Estimates from a network trained on simulations for materials that may not exist (not simulated directly).

With ML-r2SCAN, we obtain for Cr2NbB2 (10-12) (P-3m1) a work function of 4.2 eV.

Calculations on Mo on amorphous ZrO2 with 7 O/nm² between them with ML-r2SCAN (remark: a learned potential made the glass; this method failed a lab check) yield an effective work function of 4.4 eV.

Calculations on the a-Ta0.7Y0.3O2.2/4H-SiC insulator-semiconductor interface with ML-r2SCAN with hybrid band edges (remark: a learned potential made the glass; this method failed a lab check) yield an electron barrier of 0.3 eV.

With ML-r2SCAN+D3, we obtain for amorphous Ge20Ga6Se66S8 (remark: a learned potential made the glass) a formation energy of -0.2 eV/atom.

With ML-r2SCAN, we obtain for Ba4RhAu2 (C2/m) a plasma frequency of 2.4 eV.

Calculations on a neutral Ni vacancy in CaNi2As2 (P-3m1) (Ni-rich) with ML-r2SCAN yield a formation energy of 0.4 eV.

Calculations on the (001) surface of PbGe (Pmma) with ML-r2SCAN yield a work function of 3.8 eV.

Calculations on single-layer MoTe2 in contact with Al(110) with ML-r2SCAN+rVV10 yield a unrelaxed work of separation of 0.6 J/m².

With ML-DD-r2SCANH with spin-orbit coupling, we obtain for GaLa3O6 (Cmc2_1) a predicted band gap of 6.5 eV.

With ML-r2SCAN, we obtain for a film of MgY on N-terminated diamond(100) an interface energy of 0.6 J/m².

Calculations on C17H13BF2P2O (P-1) with ML-r2SCAN+rVV10 yield an electron effective mass of 6 m_e.

With ML-r2SCAN with HSE06 band edges, we obtain for a film of Au3Zn on ZnO(10-10) (remark: this method failed a lab check) an electron barrier of 0.1 eV.

With ML-HSE06, we obtain for Ca2AcTaN4 (Pmn21) a predicted band gap of 3.0 eV.

With ML-r2SCAN+rVV10, we obtain for amorphous Sn0.88W0.07In0.05Ox (remark: a learned potential made the glass) a Young's modulus of 120 GPa.

Calculations on Ga5Ba3 (Cmcm) with ML-r2SCAN yield a predicted band gap of 0.0 eV.

With ML-r2SCAN, we obtain for amorphous Ni0.59Al0.41 (remark: a learned potential made the glass; the modulus is about 15% above a fully relaxed glass's) a Young's modulus of 130 GPa.

Calculations on AuPdSrF8 (Cc) with ML-r2SCAN yield a bulk modulus of 39 GPa.

Calculations on Os3PaTl2O12 (R-3m) with ML-r2SCAN yield a predicted band gap of 0.0 eV.

Calculations on V2Gd2O2Se3 (10-17) (R-3m) with ML-r2SCAN yield a surface energy of 0.8 J/m2.

Calculations on W6RuC7 (P-6m2) with ML-r2SCAN yield a plasma frequency of 3.7 eV.

With ML-HSE06, we obtain for BaGeAs2O6 (Pa-3) a predicted band gap of 4.2 eV.

Calculations on AlAgC2Se6 (C2) with ML-r2SCAN and r2SCAN+rVV10 yield a static dielectric constant of 10.

With an ML model of the study of a defect (r2SCAN, against HSE06's band edges), we obtain for Ti on Cr's site in RbCr2AlO6 (R-3) (remark: further charges may be stable) a defect's formation energy in mid-gap, under the growth that favours it of 0.8 eV.

With ML-r2SCAN, we obtain for BaNdCo10Si6Sn2 (Pm) a shear modulus of 65 GPa.

Calculations on Va_Zr^{0} in CuNiZr4 (Cmmm) (zirconium chemical potential at its upper limit) with ML-r2SCAN yield a formation energy of 2.5 eV.

Calculations on WGaIn2TlO9 (Pmma) with ML-r2SCAN+rVV10 yield an electron effective mass of 0.4 m_e.

With ML-r2SCAN, we obtain for TaLaO4 (P-1) (remark: without LO-TO splitting) a highest zone-center phonon of 847 cm-1.

Calculations on Sb_Al in ordered Ga0.2Al0.8Sb (Imm2) with ML-HSE06 (remark: further charges may be stable) yield a transition level above valence band (+1/0) of 0.9 eV.

With ML-r2SCAN, we obtain for MgRbCsTe2 (P2_1/c) an electronic permittivity by r2SCAN of 4.0.

With ML-r2SCAN+rVV10 with HSE06 band edges, we obtain for S on Te's site in BiInTeS2 (P21/m) (in the growth that favours it most) (remark: further charges may be stable) a formation energy with Fermi level in mid gap of 0.1 eV.

Calculations on RuCa6Sb2 (P-62m) with ML-r2SCAN+rVV10 yield a predicted band gap of 0.0 eV.

With ML-r2SCAN, we obtain for the a-SiO2/a-HfO2 interface with Bi–Ac oxide interlayer (cation ratio 75:25) (remark: a learned potential made the glass; this method failed a lab check; the HfO2 is largely crystalline) a threshold shift of -0.75 V.